Values estimated by a neural network for materials that may not exist

With ML-r²SCAN, we obtain for GaIr3Zr2 in P63/mmc a reflectance R(λ_dip) of 52.9 %.

With ML-r²SCAN, we obtain for AlAuCa2 in Fm-3m a reflectance R(λ_dip) of 40.1 %.

With ML-r²SCAN, we obtain for AlPd2Si in Fm-3m a reflectance R(λ_dip) of 37.9 %.

With ML-r²SCAN, we obtain for Fe3NiSb4 in P63/mmc a reflectance R(λ_dip) of 46.3 %.

Calculations on Sc2SnTe5 in R-3 with ML-r2SCAN+rVV10 yield a reflectance R(λ_dip) of 34.0 %.

Calculations on LaNiTe3 in I4/mcm with ML-r2SCAN+U yield a reflectance R(λ_dip) of 33.7 %.

Calculations on Ge2Ir3 in P-3m1 with ML-r²SCAN yield a reflectance R(λ_dip) of 43.4 %.

With ML-r2SCAN+rVV10, we obtain for GeOSr in Cmcm a reflectance R(λ_dip) of 22.3 %.

With ML-r²SCAN, we obtain for ScCoIrGa in Pmmm a reflectance R(λ_dip) of 47.8 %.

With ML-r²SCAN, we obtain for Mg3Rh10Si5Zn2 in P4/mmm a reflectance R(λ_dip) of 45.4 %.

Calculations on AuNbRu2 in P4/mmm with ML-r²SCAN yield a reflectance R(λ_dip) of 61.9 %.

Calculations on Ni6SiAs in Cmcm with ML-r²SCAN yield a reflectance R(λ_dip) of 44.5 %.

Calculations on RhAl6Ga2 in P-62m with ML-r2SCAN+rVV10 yield a reflectance R(λ_dip) of 64.2 %.

With ML-r2SCAN+rVV10, we obtain for Cu2AuTe3 in Immm a reflectance R(λ_dip) of 21.7 %.

With ML-r²SCAN, we obtain for Sr6Mg21Ga3Mo2C2 in P-4m2 a reflectance R(λ_dip) of 56.9 %.

Calculations on Ag4Ba7Ge7LaOSi4 in Fmmm with ML-r²SCAN yield a reflectance R(λ_dip) of 36.9 %.